compound & space group & case & method & result \\
\hline
Zn(C$_{2}$NF$_{3}$)$_{2}$(AsF$_{6}$)$_{2}$ & P2$_{1}$/c & - & ML-r2SCAN+rVV10 & bulk modulus 14 GPa \\
HgZnTe2 & Cm & at 300 K & ML-r2SCAN+rVV10 & lattice thermal conductivity (k$_{L}$) 1.0 W/(m K) \\
Zn2NiMoO6 & P21/c & - & ML-r2SCAN+U & highest spin moment in any atom-centred sphere 1.7 μB \\
Ho$_{2}$NiIrIn$_{4}$ & Amm2 & - & ML-r²SCAN & reflectance at the local minimum of the reflection spectrum 48 % \\